Estimated by a model fitted to DFT

formula  space group  case  functional  result
HfSiO4  I41/amd  migration of interstitial W, zircon-type, charge 0  surrogate HSE06  long-range migration barrier 1.18 eV
SiC  F-43m  Mo hopping via vacancies, 3C, on Si's site, paired with a vacancy of Si, charge -1  ML-estimated r2SCAN  migration barrier 4.04 eV
BeO  P63mc  P substituting O and migrating via a O vacancy in the +1 charge state, wurtzite  surrogate r2SCAN  diffusion barrier 3 eV
TiSi2  Fddd  vacancy-mediated Ru diffusion, C54, on Si's site, paired with a vacancy of Si  surrogate r2SCAN  diffusion barrier 1.41 eV
Si2N2O  Cmc21  Cu_i with charge -1, orthorhombic  ML-predicted r2SCAN  rate-limiting migration barrier 0.43 eV
GaP  F-43m  C_P–V_P pair with charge -2, zinc-blende  ML-estimated r2SCAN  migration energy 2.63 eV
La2O3  -  Zr interstitial in the +2 charge state, hexagonal  ML-estimated r2SCAN  migration energy 1.62 eV
CaF2  -  Zr substituting Ca and migrating via a Ca vacancy, q = 0, fluorite-type  ML-estimated r2SCAN  diffusion barrier 2.95 eV
ZnS  F-43m  F hopping via vacancies, zinc-blende, on S's site, paired with a vacancy of S, charge -1  surrogate HSE06  migration barrier 2.66 eV
HfO2  P21/c  As migration by the interstitial mechanism, monoclinic, charge +1  surrogate r2SCAN  hopping barrier for long-range diffusion 2.77 eV
Al2O3  -  mobile interstitial Ru in charge state 0, θ-phase  surrogate HSE06  migration enthalpy 0.69 eV
ZrO2  P21/c  Na migration by the interstitial mechanism, monoclinic, charge +1  ML-predicted r2SCAN  migration barrier 2.32 eV
MoS2  -  W(i)^+2, bulk 2H  estimated r2SCAN  activation energy for migration 1.32 eV
CdTe  -  La on the Cd site paired with a Cd vacancy in the -1 charge state, zinc-blende  estimated HSE06  migration energy 1.48 eV
zinc-blende GaSb  -  Ta_Ga with a neighbouring V_Ga carrying total charge -1  ML-estimated r2SCAN  long-range migration barrier 1.91 eV
GeO2  P42/mnm  Pd on interstitial sites in charge state 0, rutile  ML-estimated r2SCAN  rate-limiting migration barrier 0.37 eV
ZnO  -  -1 state of P on Zn moving with a neighbouring V_Zn, wurtzite  ML-predicted r2SCAN  migration barrier 2.8 eV
InP  -  Cr on interstitial sites in charge state +2, zinc-blende  ML-estimated HSE06  energy barrier for diffusion (excluding formation) 1.04 eV
C  -  As_i^0, diamond-cubic  estimated HSE06  kinetic barrier to long-range diffusion 4.43 eV
TiO2  P42/mnm  gold migration by the interstitial mechanism, rutile, charge +2  estimated r2SCAN  hopping barrier for long-range diffusion 0.69 eV
ZnSe  F-43m  0 state of Ti on the Zn site paired with a Zn vacancy, zinc-blende  ML-predicted r2SCAN  kinetic barrier to long-range diffusion 1.52 eV
LaAlO3  R-3c  interstitial Mo carrying total charge +4, rhombohedral  ML-predicted r2SCAN  migration enthalpy 2.54 eV
MgO  Fm-3m  As_i in the +1 charge state, rock-salt  surrogate r2SCAN  migration energy 1.08 eV
BN  F-43m  interstitial Cr atoms, q = +2, zinc-blende  surrogate r2SCAN  activation energy for migration 2.56 eV
zinc-blende AlAs  -  interstitial P [-1]  ML-estimated r2SCAN  migration barrier 1.02 eV
rhombohedral LiTaO3  -  As(O) diffusing via V(O) with charge -1  ML-r2SCAN  energy barrier for diffusion (excluding formation) 3.63 eV
orthorhombic YF3  -  S_F–V_F pair, q = -2  ML-HSE06  migration barrier 2.2 eV
InGaAs2  P-4m2  F migration by the vacancy mechanism, ordered zinc-blende, on As's site, paired with a vacancy of As, charge +3  surrogate HSE06  migration energy 2.2 eV
Co  P63/mmc  Hf_Co bound to a nearest-neighbour Co vacancy, hcp  ML-r2SCAN  migration barrier 1.04 eV
ZrSiO4  I41/amd  Te_O-V_O pair, q = 0, zircon-type  ML-r2SCAN  activation energy for migration 4.25 eV
SiO2  P3221  B_int [+1], α-quartz  ML-r2SCAN  rate-limiting migration barrier 1.38 eV
Si  Fd-3m  interstitial Br atoms in charge state -1, diamond-cubic  ML-r2SCAN  migration barrier 1.17 eV